Estimates, from a fitted model

Columns: ML-estimated thermal conductivity [W/(m K)]; ML-estimated highest optical mode frequency [wavenumbers]; ML-estimated hardness [GPa]; ML-estimated Debye temperature [K]
Ti$_{1.007}$O$_{1.6}$S$_{0.4}$: 3.92, 712, 5.8, 530
Na4ZnAs2: 1.82, 311, 1.79, 240
OSe$_2$Y$_2$ (space group P2$_1$/c): 2.50, 444, 4.35, 290
GeTe1.84Se0.16: 1.16, 253, 1.56, 160
calcium neodymium zinc oxide CaNd$_2$ZnO$_5$: 2.17, 644, 7.7, 420
Bi0.98Sb0.02: 9.5, 104, 0.162, 120
zinc barium fluoride Zn$_{0.47}$Ba$_{0.53}$F$_2$: 1.66, 484, 1.94, 310
cadmium manganese telluride Cd$_{0.7}$Mn$_{0.3}$Te: 1.74, 179, 0.85, 160
Zn0.98Cd0.02Te: 8.2, 186, 1.13, 220
In5Ag3GeTe11: 0.86, 205, 1.61, 160
AsMnS$_3$: 2.80, 410, 1.58, 250
TiOAs0.97P0.03: 2.87, 553, 6.8, 460
Yb2Si2Se7: 1.35, 464, 2.58, 200
barium titanium arsenide BaTiAs$_2$: 2.18, 300, 4.08, 270
Sr4ErB3O10: 1.56, 1335, 5.8, 410
intermetallic RbZnBi: 1.87, 166, 1.19, 160